* GeIrTe [P2₁3, No. 198]: ML-r2SCAN largest harvesting figure 0.27 GPa
* La₃WO₇ [P2₁2₁2₁, No. 19]: ML-r2SCAN+U and HSE06 largest harvesting figure 0.19 GPa
* AsSe2S [P1]: ML-r2SCAN largest harvesting figure 0.10 GPa
* stillwellite-type SrBPO₅: ML-r2SCAN largest harvesting figure 1.58 GPa
* LaGeF₇ [P2₁, No. 4]: ML-r2SCAN largest harvesting figure 0.93 GPa
* BaMgGa₄O₈ [Imm2, No. 44]: ML-r2SCAN largest harvesting figure 5.32 GPa
* RbAlMo₃O₈ [P1, No. 1]: ML-r2SCAN+U and HSE06 largest harvesting figure 2.41 GPa
* Ba₂MnGeO₄ [Ama2, No. 40]: ML-r2SCAN+U and HSE06 largest harvesting figure 3.42 GPa
* Nd₂Ag₂Se₃S [Cm, No. 8]: ML-r2SCAN largest harvesting figure 0.82 GPa
* BiNbO4 [Pnc2]: ML-r2SCAN largest harvesting figure 28.43 GPa
* Y₃Ce₅O₁₂ [I-43m, No. 217]: ML-r2SCAN largest harvesting figure 0.27 GPa
* AgMnInTe3 [Cm]: ML-r2SCAN+rVV10 and PBEsol+U largest harvesting figure 0.12 GPa